Estimates for ideal, clean interfaces

We ran ML-r2SCAN+rVV10 on Au (110) deposited on Pd16S7 (110) and found that its work of separation is 2.45 J/m2. When TaAs2 (20-1) deposited on Zr5Al3C (10-10) is calculated with ML-r2SCAN+rVV10, the work of separation is 2.94 J/m2.